# Neural-network predictions (not calculations)

We ran ML-r²SCAN+rVV10 on AgMg(110) on TiO2(100) (rutile structure) (remark: this method failed a lab check) and found that its work of separation is 1.1 J/m².